These calculated values have been blurred a little, so none is exact

{"formula": "MgO", "sg": "Fm-3m", "case": "Ti on Mg's site next to a vacancy of O", "xc": "approximate HSE06", "pairing energy (> 0 is attractive) for n-type limit, EF = Ec [eV]": 1.01}
{"formula": "beta-Ga2O3", "case": "Ca_Ga–Al_Ga complex", "xc": "approximate HSE06", "pairing energy (> 0 is attractive) for EF = Ev + Eg/2 [eV]": 0.15}
{"formula": "cubic Sc2O3", "sg": "Ia-3", "case": "V_Sc–N_O complex", "xc": "approximate HSE06", "pairing energy (> 0 is attractive) for neutral pair from neutral constituents [eV]": 4.31}
{"formula": "baddeleyite-type HfO2", "case": "W_Hf–Lu_Hf complex", "xc": "approximate HSE06", "pairing energy (> 0 is attractive) for neutral pair from neutral constituents [eV]": 3.56}
{"formula": "BAs", "sg": "F-43m", "case": "migration of the Zr_B–V_B pair, zinc-blende, 2- charge state", "xc": "approximate HSE06", "E_mig for 3D diffusion [eV]": 2.94}
{"formula": "zircon-type HfSiO4", "case": "B_Si–Al_Si complex", "xc": "approximate HSE06", "remark": "Al_Si–B_Si can rearrange into a lower defect", "E(-/2-) - E_VBM [eV]": 1.31}
{"formula": "zinc-blende SiGe", "sg": "F-43m", "case": "Sb_Si–P_Ge complex, modeled as an ordered alloy", "xc": "approximate HSE06", "remark": "P_Ge–Sb_Si(+2) can rearrange into a lower defect", "pairing energy (> 0 is attractive) for (P_Ge-Sb_Si) (q = +2) from P_Ge (q = +1) + Sb_Si (q = +1) [eV]": -0.32}
{"formula": "HfZrO4", "sg": "Pc", "case": "La on Zr's site next to Sr on Hf's site, an ordered alloy", "xc": "approximate HSE06", "pairing energy (> 0 is attractive) for (La_Zr-Sr_Hf) (q = -3) from La_Zr (q = -1) + Sr_Hf (q = -2) [eV]": -0.37}
{"formula": "α-Al2O3", "case": "Zn_Al–C_Al complex", "xc": "approximate HSE06", "pairing energy (> 0 is attractive) for p-type limit, EF = Ev [eV]": 0.48}
{"formula": "cubic Y2O3", "case": "O_i", "xc": "approximate HSE06", "E(2+/+) - E_VBM [eV]": 0.7}
{"formula": "cuprite (Cu2O)", "case": "H_i–Cl_O complex", "xc": "approximate HSE06", "remark": "the host may rearrange around Cl_O(-1); the host may rearrange around H_i(-1)", "pairing energy (> 0 is attractive) for (Cl_O-H_i) (q = -2) from Cl_O (q = -1) + H_i (q = -1) [eV]": 0.46}
{"formula": "ZrO2", "sg": "P21/c", "case": "Mn migration by the interstitial mechanism, monoclinic, charge +3, unpaired electrons: 4", "xc": "approximate r2SCAN", "migration barrier along [1 0 1] [eV]": 2.59}